Q: What does ML-r²SCAN give for ZrTiN in No. 109?
A: The shear modulus is 88 GPa.

Task: estimate the ML-r²SCAN+rVV10 result for LiEuZrON$_2$ in No. 160.
Answer: shear modulus 80 GPa

Q: What does ML-r²SCAN give for V$_2$W$_2$Be in No. 139?
A: The shear modulus is 94 GPa.

Task: estimate the ML-r²SCAN result for Ho3InAs2W6C3 in I-4m2.
Answer: shear modulus 87 GPa

Q: What does ML-r²SCAN+rVV10 give for SbS$_2$ in No. 4?
A: The shear modulus is 15.6 GPa.

Q: What does ML-r²SCAN give for LaCoCuGe$_5$ in No. 6?
A: The shear modulus is 54 GPa.

Task: estimate the ML-r²SCAN result for YbRuB$_4$ in No. 65.
Answer: shear modulus 189 GPa

Q: What does ML-r²SCAN give for LaScAu2 in Pm-3m?
A: The shear modulus is 23.7 GPa.

Task: estimate the ML-r²SCAN result for Ba$_5$Sb in No. 123.
Answer: shear modulus 8.1 GPa

Q: What does ML-r²SCAN give for Sc$_5$CoCa$_4$ in No. 123?
A: The shear modulus is 19.5 GPa.

Q: What does ML-r²SCAN give for Hf$_2$Mn$_2$FeCu$_2$Pd in No. 10?
A: The shear modulus is 56 GPa.

Task: estimate the ML-r²SCAN result for Mg3Cr3In8 in Imm2.
Answer: shear modulus 22.4 GPa

Q: What does ML-r²SCAN+U give for Ba3Mn2O6 in R-3c?
A: The shear modulus is 52 GPa.

Task: estimate the ML-r²SCAN result for BaY$_2$Mg$_9$ in No. 166.
Answer: shear modulus 21.4 GPa

Q: What does ML-r²SCAN+rVV10 give for Sr$_8$FeCu$_2$Pd in No. 10?
A: The shear modulus is 10.7 GPa.

Task: estimate the ML-r²SCAN result for Y2Ga4Fe6Ni2PdRu2 in I-4m2.
Answer: shear modulus 57 GPa

Task: estimate the ML-GGA-PBEsol result for Sr2Ga2MoAs4 in Pm.
Answer: shear modulus 29.7 GPa

Q: What does ML-r²SCAN give for Zr$_4$AlSnN$_2$ in No. 187?
A: The shear modulus is 92 GPa.

Task: estimate the ML-r²SCAN result for W$_2$Ni$_3$Al in No. 194.
Answer: shear modulus 139 GPa

Task: estimate the ML-DFT-LDA result for La$_4$Ni$_3$Ir in No. 25.
Answer: shear modulus 16.7 GPa

Q: What does ML-r²SCAN give for Ba2Rh2Ga3 in C2/m?
A: The shear modulus is 26.8 GPa.

Task: estimate the ML-r²SCAN+U result for Mn16ZrSn15O48 in P1.
Answer: shear modulus 66 GPa

Task: estimate the ML-r²SCAN result for Hf$_4$O in No. 221.
Answer: shear modulus 86 GPa

Q: What does ML-r²SCAN+rVV10 give for Cs$_8$O$_3$Br$_2$ in No. 12?
A: The shear modulus is 4.9 GPa.